# Machine-learning estimates (not simulated directly)

* CoSbS in Pmn21: ML-r²SCAN daylight through a 10 nm film 19.2 %
* Sr₈As₃CTe₄ in P-62c, #190: ML-r2SCAN+rVV10 daylight through a 10 nm film 71.8 %
* Y6CuSe5 in C2/m: ML-r2SCAN+rVV10 daylight through a 10 nm film 58.6 %
* Y₄Zn₃ in P6/mmm, #191: ML-r²SCAN daylight through a 10 nm film 31.0 %
* LiYCuAl in F-43m, #216: ML-r²SCAN daylight through a 10 nm film 33.5 %
* Sc₂PtAl₈ in P4/mmm, #123: ML-r²SCAN daylight through a 10 nm film 17.1 %
* Ca₁₂Zn₁₂Ir₈PtAu₃ in P-62m, #189: ML-r²SCAN daylight through a 10 nm film 27.1 %
* NiAl2W in Pnma: ML-r²SCAN daylight through a 10 nm film 21.3 %
* Ba3Zr4Zn4 in I-43m: ML-r²SCAN daylight through a 10 nm film 28.2 %
* Mg₃HfCo₈ in P3m1, #156: ML-r²SCAN daylight through a 10 nm film 23.6 %
* Zn3Pt4In2 in C2/m: ML-r²SCAN daylight through a 10 nm film 35.1 %
* SrNi₅Si₂ in Immm, #71: ML-r²SCAN daylight through a 10 nm film 29.6 %
* Zr₂CuSb₃Ir₆Pt₂Au in Cmmm, #65: ML-r²SCAN daylight through a 10 nm film 20.0 %
* Bi3O3S in P-31m: ML-r²SCAN daylight through a 10 nm film 64.7 %
* Mn₂AlCu in P4/mmm, #123: ML-r²SCAN daylight through a 10 nm film 30.0 %
* La₂Ir₅Sb₄ in Fmmm, #69: ML-r²SCAN daylight through a 10 nm film 27.9 %
* Sc₄Mg₅Ge₆ in Cmc2₁, #36: ML-r²SCAN daylight through a 10 nm film 18.3 %
* NiRh6Ge in C2/m: ML-r²SCAN daylight through a 10 nm film 12.5 %
* BaAg2As4 in Cmmm: ML-r²SCAN daylight through a 10 nm film 37.6 %
* HfMg3Zr2RuRh in Cmcm: ML-r²SCAN daylight through a 10 nm film 22.8 %
* Mg₂IrZn₆ in P4₂/mnm, #136: ML-r²SCAN daylight through a 10 nm film 21.3 %
* Ca₂Ge₃ in Cmcm, #63: ML-r²SCAN daylight through a 10 nm film 36.9 %
* CaIn₁₃ in Cmm2, #35: ML-r²SCAN daylight through a 10 nm film 14.0 %
* SiRu₂ in Cmcm, #63: ML-r²SCAN daylight through a 10 nm film 14.6 %